# A fitted model's guesses for possibly hypothetical materials (not simulated directly)

[an ML model of a dielectric-dependent hybrid + SOC] Ba0.5Pb0.5Hf0.25Ti0.75O3/BaSn0.5Ti0.5O3 heterostructure, pseudomorphic on K0.5Ag0.5TaO3(001) (remark: this method failed a lab check): conduction-band offset (BaSn0.5Ti0.5O3 minus Ba0.5Pb0.5Hf0.25Ti0.75O3) = 1.4 eV
[an ML model of a dielectric-dependent hybrid + SOC] Ca0.5Pb0.5Zr0.5Sn0.5O3/PbHf0.75Ti0.25O3 on BaZr0.75Sn0.25O3(001) (remark: this method failed a lab check): conduction-band offset (PbHf0.75Ti0.25O3 minus Ca0.5Pb0.5Zr0.5Sn0.5O3) = -1.1 eV
[an ML model of a dielectric-dependent hybrid + SOC] LaAl0.5Sc0.5O3/KTaO3 on KTa0.5Sb0.5O3(001) (remark: this method failed a lab check): conduction-band offset (KTaO3 minus LaAl0.5Sc0.5O3) = -2.6 eV
[an ML model of a dielectric-dependent hybrid + SOC] LaAl0.5Sc0.5O3/SrSn0.5Ti0.5O3 on SrTiO3(001) (remark: this method failed a lab check): conduction-band offset (SrSn0.5Ti0.5O3 minus LaAl0.5Sc0.5O3) = -1.3 eV
[an ML model of a dielectric-dependent hybrid + SOC] NaNbO3/La0.5Y0.5ScO3 heterostructure, pseudomorphic on BaTiO3(001) (remark: this method failed a lab check): conduction-band offset (La0.5Y0.5ScO3 minus NaNbO3) = 3.0 eV
[an ML model of a dielectric-dependent hybrid + SOC] NaTa0.25Sb0.75O3/Sr0.5Pb0.5HfO3 heterostructure, pseudomorphic on NdScO3(001) (remark: this method failed a lab check): conduction-band offset (Sr0.5Pb0.5HfO3 minus NaTa0.25Sb0.75O3) = 1.8 eV
[an ML model of a dielectric-dependent hybrid + SOC] β-AlIn0.25Ga0.75O3/β-Al0.75In0.5Ga0.75O3 heterostructure, pseudomorphic on β-Al0.25Ga1.75O3(001) (remark: this method failed a lab check): conduction-band offset (β-Al0.75In0.5Ga0.75O3 minus β-AlIn0.25Ga0.75O3) = -0.5 eV
[an ML model of a dielectric-dependent hybrid + SOC] PbGeO3/Y0.5Bi0.5ScO3 on SrZrO3(001) (remark: this method failed a lab check): conduction-band offset (Y0.5Bi0.5ScO3 minus PbGeO3) = 3.0 eV
[an ML model of a dielectric-dependent hybrid + SOC] Ba0.5Sr0.5TiO3/LaScO3 heterostructure, pseudomorphic on AgNbO3(001) (remark: this method failed a lab check): conduction-band offset (LaScO3 minus Ba0.5Sr0.5TiO3) = 2.7 eV
[an ML model of a dielectric-dependent hybrid + SOC] β-Al1.5Ga0.5O3/β-In0.25Ga1.75O3 heterostructure, pseudomorphic on β-Al0.5Ga1.5O3(−201) (remark: this method failed a lab check): conduction-band offset (β-In0.25Ga1.75O3 minus β-Al1.5Ga0.5O3) = -1.3 eV
[an ML model of a dielectric-dependent hybrid + SOC] β-Al0.75In0.25GaO3/β-Al1.25In0.5Ga0.25O3 heterostructure, pseudomorphic on β-Ga2O3(010) (remark: this method failed a lab check): conduction-band offset (β-Al1.25In0.5Ga0.25O3 minus β-Al0.75In0.25GaO3) = -0.1 eV
[an ML model of a dielectric-dependent hybrid + SOC] β-In0.5Ga1.5O3/β-AlIn0.5Ga0.5O3 on β-Al0.25In0.5Ga1.25O3(010) (remark: this method failed a lab check): conduction-band offset (β-AlIn0.5Ga0.5O3 minus β-In0.5Ga1.5O3) = 0.5 eV